# Values estimated by a neural network for real and hypothetical materials

With ML-r2SCAN+U, we obtain for monoclinic USrI4 [C2/c, No. 15] a B/G of 1.85.
Calculations on triclinic Co6Nb3TaO16 [P-1, No. 2] with ML-r2SCAN+U yield a F_vib including zero-point energy at 600 K of -49 meV per atom.
Calculations on monoclinic MnFrF4 [P2_1/c, No. 14] with ML-r2SCAN+U yield a T_ord (mean field) of 78 K.
With ML-r2SCAN meta-GGA, we obtain for tetragonal OsCr2TaBaRbO12 [I4/m, No. 87] a zero-point vibrational energy of 68.1 meV per atom.